# A fitted model's guesses for possibly hypothetical materials (not calculations)

Within ML-r2SCAN+rVV10, amorphous Si-La-O (cation ratio Si:La = 62:38) (remark: a learned potential made the glass) is found to have a formation energy of -3.32 eV/atom.
amorphous Ta-N-H (13 at.% N and 9 at.% H, balance Ta, 2.344 g/cc) was studied in ML-r2SCAN+rVV10 (remark: a learned potential made the glass), where its formation energy equals -0.08 eV/atom.
amorphous Hf-Ta-Zr-O (cation ratio Hf:Ta:Zr = 74:17:9) was studied in ML-r2SCAN+rVV10 (remark: a learned potential made the glass), where its formation energy equals -3.60 eV/atom.
amorphous Ge60Fe24Ta12W4 oxide was studied in ML-r2SCAN+rVV10 (remark: a learned potential made the glass), where its formation energy equals -2.01 eV/atom.
amorphous Si-Li-Sn-O (cation ratio Si:Li:Sn = 47:43:10) was studied in ML-r2SCAN+rVV10 (remark: a learned potential made the glass), where its formation energy equals -2.65 eV/atom.
amorphous Si91Zr9 oxynitride with 46% N was studied in ML-r2SCAN+rVV10 (remark: a learned potential made the glass), where its formation energy equals -2.04 eV/atom.
amorphous Ta49Si31Hf20 oxide was studied in ML-r2SCAN+rVV10 (remark: a learned potential made the glass), where its formation energy equals -3.12 eV/atom.
amorphous Fe83B12W5 was studied in ML-r²SCAN (remark: a learned potential made the glass), where its formation energy equals 0.12 eV/atom.